Machine-learning estimates for known or invented materials

Calculations on triclinic Ba₂Nb₂O₇ (P1̄) with ML-r2SCAN yield a sound velocity vT (shear mode) of 2.01 km/s.
Calculations on monoclinic Sr₃Ag₂As₄ (C2/m) with ML-r²SCAN+rVV10 yield a sound velocity vT (shear mode) of 2.10 km/s.